All results below come from a machine-learned surrogate that estimates what the named method would give; none is a calculation or measurement. Some random noise has been added.

The ML-r2SCAN value of the interface segregation energy (lowest-energy interface site minus semiconductor bulk site) for substitutional P at the plane of contact between Rh2Sb and Si(001) (remark: an idealized interface) is -1.2 eV.
The ML-r2SCAN prediction for the segregation energy of Hf on Si(110) with Ni at an interstitial site at the interface (remark: an idealized interface) is -1.9 eV.
ML-r2SCAN puts the interfacial segregation energy for a single S atom replacing Si at the interface between amorphous Zr0.7La0.3O1.85 and Si(001) (remark: an idealized interface; a learned potential made the glass) at -0.4 eV.
In ML-r2SCAN, the segregation energy (minimum dopant energy over interface sites minus its energy within the semiconductor) associated with one B atom in an interstitial position at the junction of GdSi and SiGe(001) (remark: an idealized interface) is about -3.1 eV.
The ML-r2SCAN number for the interface segregation energy of a single Sb atom replacing Si placed at the amorphous SiO2-on-Si(001) interface (remark: an idealized interface; a learned potential made the glass) is -0.2 eV.
The ML-r2SCAN functional places the minimum segregation energy (interface minus semiconductor interior, at the most favourable site) for Be at a site normally held by Si at the interface of Si(111) with an overlayer of ScNiSi (relaxed from COD 1523283) (remark: an idealized interface) at -1.2 eV.
Q: What is the ML-r2SCAN energy of segregation (dopant at the optimal interface site minus dopant in the semiconductor) for the TaV2/Si(110) interface with an extra Al atom between lattice sites (remark: an idealized interface)? A: -3.2 eV.
In this work, the interface segregation energy (lowest-energy interface site minus semiconductor bulk site) for the Al_Si substitutional defect at the interface that Si(111) forms with ZrMo2 (remark: an idealized interface) at the ML-r2SCAN level is -1.3 eV.
Applied to substitutional P at the interface between TiB2 and Si(111) (remark: an idealized interface), ML-r2SCAN gives the minimum segregation energy (interface minus semiconductor interior, at the most favourable site) as about -1.19 eV.
Estimated segregation energy (negative when the best interface site is more stable than a site inside the semiconductor) for Se on the Ge sublattice at the interface of Ni3Sn4 (relaxed from COD 2106093) on Ge(110) (remark: an idealized interface) (ML-r2SCAN): about -1.8 eV.
The ML-r2SCAN number for the segregation energy (minimum dopant energy over interface sites minus its energy within the semiconductor) of the Co interstitial in the interfacial region of Sb (arsenic type)/Ge(110) (remark: an idealized interface) is -0.9 eV.
